Task: estimate the ML-HSE06+D3 result for monoclinic Gd4AlGa7O20 (Cm).
Answer: estimated bandgap 4.82 eV

Q: What does ML-HSE give for tetragonal ZnAl2GeN4 (I-42m)?
A: The estimated bandgap is 4.25 eV.

Task: estimate the ML-HSE result for rhombohedral BaSrCaAg2Ge2 (R3m).
Answer: estimated bandgap 0.00 eV

Q: What does ML-HSE give for rhombohedral Sc2NbN (R-3m)?
A: The estimated bandgap is 0.00 eV.

Q: What does ML-HSE give for MgAg2P4O12 (P4/nbm)?
A: The estimated bandgap is 4.61 eV.

Q: What does ML-HSE give for orthorhombic Gd2V4Bi2O15 (Immm)?
A: The estimated bandgap is 1.75 eV.

Q: What does ML-HSE give for Cu3Ga (I4/mmm)?
A: The estimated bandgap is 0.00 eV.

Task: estimate the ML-HSE06 with spin-orbit coupling result for rhombohedral Sr2Ge2Te3S8 (R3).
Answer: estimated bandgap 1.76 eV